V (110) covered by Sn (100)
functional: ML-r2SCAN+rVV10
remark: this method failed a lab check
work of separation per unit area: 2.99 J/m^2

largely disordered Ta₃Be gate on a-HfO₂
functional: ML-r2SCAN
remark: a learned potential made the glass; this method failed a lab check
effective gate work function φm,eff: 3.72 eV

SrY2O4 [Pnma], N on O's site
functional: ML-HSE06
remark: further charges may be stable
ε(0/−) − Ev: 2.12 eV

monolayer PdSe2 on NbC(100)
functional: ML-r2SCAN+rVV10
work of adhesion W_adh for rigid separation: 1.24 J/m^2

monoclinic Sr₃Sc₂Ge₄O₁₄ [C2, #5]
functional: ML-r2SCAN
predicted bandgap energy: 4.29 eV

trigonal B₄Se₃S₃ [P3₁, #144]
functional: ML-HSEsol
ε∞: 5.85

La2Ti6AlSi [C2/m]
functional: ML-r2SCAN
unscreened plasma frequency: 1.54 eV

a-(Nb₂O₅)₀.₄₈₁(SiO₂)₀.₄(TiO₂)₀.₁₁₉
functional: ML-r2SCAN
remark: a learned potential made the glass
εs: 15.2

orthorhombic H₃C₃N [Pbca, #61], vacancy on the nitrogen sublattice (V_N)
functional: ML-DD-RSH-CAM
remark: further charges may be stable
ε(+/0) − Ev: 1.63 eV

Cs2Rb9Ta3SnTe16 [P1], temperature: 300
functional: ML-r2SCAN+rVV10
lattice contribution to the thermal conductivity at 300 K (directional average, single isotope per element, r2SCAN + BTE): 0.240 W m-1 K-1

cubic Mg₃HgS₄ [P-43m, #215], substitutional iodine on the sulfur site (I_S)
functional: an ML model of the study of a defect (r2SCAN, against HSE06's band edges, with one trapped carrier's self-interaction removed)
remark: further charges may be stable
formation energy of the defect with the Fermi level at mid-gap, under growth conditions that favour it: 0.96 eV

TiGa3 on AlGaN2(0001)
functional: ML-r2SCAN with HSE06 band edges
remark: this method failed a lab check
φBn: 1.55 eV

BaTi₀.₂₅Hf₀.₇₅O₃/CaZrO₃ interface on a (001) Y₀.₅Bi₀.₅ScO₃ substrate
functional: an ML model of a dielectric-dependent hybrid + SOC
remark: this method failed a lab check
CBO (CaZrO₃ relative to BaHf₀.₇₅Ti₀.₂₅O₃): 1.48 eV

a-(GeO₂)₀.₆₁(SiO₂)₀.₂₂(WO₃)₀.₁₇
functional: ML-r2SCAN+rVV10
remark: a learned potential made the glass
E-modulus: 43.4 GPa

cubic GaAs [F-43m, #216], substitutional germanium on the gallium site (Ge_Ga), under the most favorable growth conditions for the defect
functional: ML-r2SCAN with HSE06 band edges
remark: further charges may be stable
ΔHf (EF = E_VBM + Eg/2): 0.35 eV

orthorhombic BeFBr [Ima2, #46]
functional: ML-r2SCAN+rVV10
mh*: 2.28 m₀

tetragonal TlAg₂I₂Cl(100) surface [P4₂/ncm, #138]
functional: ML-r2SCAN
ionisation energy: 5.88 eV

Co₂FeAl (100) contact to Mg₂NF (001), fit 3
functional: ML-r2SCAN+rVV10 with HSE06 band edges
remark: this method failed a lab check
φBn: 1.25 eV

tetragonal ScPt₈ [I4/mmm, #139]
functional: ML-r2SCAN
intrinsic resistivity at 300 K: 11.9 μΩ cm

NpS [P63/mmc], (20-21) surface
functional: ML-r2SCAN+rVV10
vacuum work function: 2.99 eV

triclinic HgInSiTe₃S [P1, #1], T/K = 300
functional: ML-r2SCAN+rVV10
κL (isotopically pure): 0.85 W m-1 K-1

orthorhombic CdSi₂O₅ [Cmcm, #63]
functional: ML-r2SCAN+rVV10
predicted bandgap energy: 3.74 eV

CaCo2O3 [Pnma]
functional: ML-r2SCAN+rVV10
lattice contribution to the thermal conductivity at 300 K (directional average, single isotope per element, r2SCAN + BTE): 6.6 W m-1 K-1

tetragonal TiCoIrNF₇ [P4/nmm, #129]
functional: ML-HSE06
ε∞: 3.23